Machine-learning estimates, not calculations

crystal & space group & case & method & remark & result \\
\hline
SiC & P63mc & Hf migration by the interstitial mechanism, 4H, charge +1 & ML-estimated DFT (r2SCAN) & - & migration barrier 2.19 eV \\
cassiterite (SnO$_2$) & - & Ga atom occupying a Sn lattice site paired with a Sc atom occupying a Sn lattice site & ML-hybrid DFT (HSE06) & shallow levels aren't counted & (-1/-2) defect level above the top of the valence band 1.56 eV \\
cubic GaAs & - & Se atom occupying an As lattice site paired with a Si atom occupying an As lattice site & ML-predicted hybrid DFT (HSE06) & - & binding energy E$_b$ for neutral pair from neutral constituents (energy cost of separating the pair) 1.63 eV \\
wurtzite AlN & - & diffusion of interstitial Mn, q = 0 & estimated DFT (r2SCAN) & - & migration barrier 1.23 eV \\
fluorite-type NiSi$_2$ & - & diffusion of interstitial H & surrogate DFT (r2SCAN) & - & migration barrier 0.49 eV \\
monoclinic HfO$_2$ & - & N atom occupying an O lattice site paired with the O vacancy & ML-estimated hybrid DFT (HSE06) & shallow levels aren't counted & (+6/+4) defect level below the bottom of the conduction band 4.79 eV \\
rhombohedral YOF & - & diffusion of interstitial Br, q = +1 & ML-estimated DFT (r2SCAN) & - & migration barrier 1.36 eV \\
HfZrO4 & Pc & Li on Zr's site next to interstitial O, an ordered alloy & surrogate hybrid DFT (HSE06) & - & binding energy E$_b$ for neutral pair from neutral constituents (energy cost of separating the pair) 1.77 eV \\
β-Si$_3$N$_4$ & - & Al atom occupying a Si lattice site paired with an As atom occupying a N lattice site & surrogate hybrid DFT (HSE06) & - & binding energy E$_b$ for neutral pair from neutral constituents (energy cost of separating the pair) 1.3 eV \\
zinc-blende InP & F-43m & Fe on In's site next to interstitial vanadium (V, which isn't a vacancy) & ML-estimated hybrid DFT (HSE06) & - & binding energy E$_b$ for E$_F$ = E$_v$ + E$_g$/2 (energy cost of separating the pair) 1.17 eV \\
rhombohedral LaAlO3 & R-3c & As on Al's site next to P on O's site & ML-hybrid DFT (HSE06) & - & binding energy E$_b$ for neutral pair from neutral constituents (energy cost of separating the pair) 1.91 eV \\
InGaZnO$_4$ & P2/m, no. 10 & Nb atom occupying a Zn lattice site paired with a W atom occupying a Zn lattice site, ordered alloy & ML-estimated hybrid DFT (HSE06) & shallow levels aren't counted & (+6/+5) defect level above the top of the valence band 1.53 eV \\
monoclinic ZrO$_2$ & - & Cd atom occupying a Zr lattice site paired with vanadium at an interstitial site & estimated hybrid DFT (HSE06) & - & binding energy E$_b$ for neutral pair from neutral constituents (energy cost of separating the pair) 6.45 eV \\
hexagonal GeO$_2$ & - & Cl atom occupying an O lattice site paired with a Mg atom occupying a Ge lattice site & ML-estimated hybrid DFT (HSE06) & shallow levels aren't counted & acceptor ionization energy (0/-1) 2.35 eV \\
alpha-Al2O3 & R-3c & Hf on Al's site next to Te on O's site & ML-predicted hybrid DFT (HSE06) & - & binding energy E$_b$ for $\mathrm{Hf_{Al}}^{+1}$ + $\mathrm{Te_{O}}^{+4}$ ⇌ ($\mathrm{Hf_{Al}}$–$\mathrm{Te_{O}}$)$^{+5}$ (energy cost of separating the pair) -0.93 eV \\
fluorite-type CaF$_2$ & - & $\mathrm{V_{Ca}}$-mediated $\mathrm{Nb_{Ca}}$ diffusion, q = +1 & ML-estimated DFT (r2SCAN) & - & migration barrier 2.9 eV \\
C & Fd$\bar{3}$m, no. 227 & substitutional As dopant paired with Be at an interstitial site & surrogate hybrid DFT (HSE06) & - & binding energy E$_b$ for n-type limit, E$_F$ = E$_c$ (energy cost of separating the pair) 1.04 eV \\
bixbyite Y$_2$O$_3$ & - & Na atom occupying an Y lattice site paired with a Zn atom occupying an Y lattice site & ML-predicted hybrid DFT (HSE06) & shallow levels aren't counted & acceptor ionization energy (0/-1) 1.1 eV \\
alpha-quartz SiO$_2$ & P3$_2$21, no. 154 & Cd atom occupying a Si lattice site paired with a P atom occupying a Si lattice site & estimated hybrid DFT (HSE06) & shallow levels aren't counted & acceptor ionization energy (0/-1) 2.04 eV \\
wurtzite GaN & P6$_3$mc, no. 186 & Hf atom occupying a Ga lattice site paired with a Se atom occupying a N lattice site & ML-hybrid DFT (HSE06) & - & binding energy E$_b$ for n-type limit, E$_F$ = E$_c$ (energy cost of separating the pair) -0.72 eV \\
zinc-blende ZnSe & - & diffusion of interstitial Zr, q = +1 & ML-DFT (r2SCAN) & - & migration barrier 1.36 eV \\
zinc-blende AlAs & - & Ge atom occupying an Al lattice site paired with a Mo atom occupying an Al lattice site & surrogate hybrid DFT (HSE06) & - & binding energy E$_b$ for p-type limit, E$_F$ = E$_v$ (energy cost of separating the pair) -0.64 eV \\
wurtzite BeO & - & $\mathrm{V_{O}}$-mediated $\mathrm{Br_{O}}$ diffusion, q = +1 & surrogate hybrid DFT (HSE06) & - & migration barrier 4.95 eV \\
rock-salt MgO & - & S atom occupying an O lattice site paired with a Se atom occupying an O lattice site & surrogate hybrid DFT (HSE06) & shallow levels aren't counted & (+3/+2) defect level above the top of the valence band 0.4 eV \\
diamond cubic Si & - & Cu at an interstitial site paired with Fe at an interstitial site & estimated hybrid DFT (HSE06) & - & binding energy E$_b$ for $\mathrm{Cu_{i}}^{0}$ + $\mathrm{Fe_{i}}^{0}$ ⇌ ($\mathrm{Cu_{i}}$–$\mathrm{Fe_{i}}$)$^{0}$ (energy cost of separating the pair) 0.42 eV \\
In2O3 & Ia-3 & Re migration by the interstitial mechanism, bixbyite, charge +2 & estimated hybrid DFT (HSE06) & - & migration barrier 1.76 eV \\
sinoite (Si$_2$N$_2$O) & - & F atom occupying a N lattice site paired with an O-on-N antisite defect & estimated hybrid DFT (HSE06) & - & binding energy E$_b$ for $\mathrm{F_{N}}^{0}$ + $\mathrm{O_{N}}^{-1}$ ⇌ ($\mathrm{F_{N}}$–$\mathrm{O_{N}}$)$^{-1}$ (energy cost of separating the pair) 1.53 eV \\
hexagonal BN & - & Cl atom occupying a N lattice site paired with a Sc atom occupying a B lattice site & ML-predicted hybrid DFT (HSE06) & shallow levels aren't counted & (+1/0) defect level above the top of the valence band 4.39 eV \\
diamond-cubic Ge & Fd-3m & O on Ge's site next to interstitial Li & estimated hybrid DFT (HSE06) & shallow levels aren't counted & (0/-1) defect level below the bottom of the conduction band 0.3 eV \\
HfSiO$_4$ & I4$_1$/amd, no. 141 & Ba atom occupying a Si lattice site paired with C at an interstitial site & estimated hybrid DFT (HSE06) & - & binding energy E$_b$ for $\mathrm{Ba_{Si}}^{-2}$ + $\mathrm{C_{i}}^{+4}$ ⇌ ($\mathrm{Ba_{Si}}$–$\mathrm{C_{i}}$)$^{+2}$ (energy cost of separating the pair) 4.7 eV \\
GaP & F-43m & S migration by the interstitial mechanism, zinc-blende, charge +1 & ML-predicted DFT (r2SCAN) & - & migration barrier 1.22 eV \\
monoclinic Ga$_2$O$_3$ & - & Se atom occupying an O lattice site paired with Ni at an interstitial site & ML-hybrid DFT (HSE06) & shallow levels aren't counted & (+2/+1) defect level above the top of the valence band 2.52 eV \\